Surrogate-model predictions

L21 Co2FeAl (110)/orthorhombic Nb3B4 (001) interface
functional: surrogate r2SCAN+rVV10
ideal work of separation (W_sep): 4.3 J m⁻²

cubic Fe (111)/SiO2 (001) [I-42d] interface
functional: surrogate r2SCAN+rVV10
remark: this method failed a lab check: work of separation
ideal work of separation (W_sep): 2.2 J m⁻²